Values estimated by a neural network for materials that may not exist

## a-La2O3–SiO2–TiO2 (33.3 mol% La2O3, 61.3 mol% SiO2, 5.3 mol% TiO2)
an ML model of a learned potential results
ρ: 4.60 g/cm³